The (110) surface of AgPd7 in #225 was studied in ML-r²SCAN, where its workfunction equals 4.78 eV.